compound	symmetry	functional	remark	result
tetragonal ScPd2ZrAg2Pt2	P-4m2	ML-r2SCAN	probably metallic, and in good metals electrons carry most of the heat	minimum phonon thermal conductivity 0.69 W/m-K
I4/mmm La2BiO2(103) on P-3m1 Ta2C(0001)	-	ML-r2SCAN+rVV10	-	Φ(La2BiO2) − Φ(Ta2C) -1.5 eV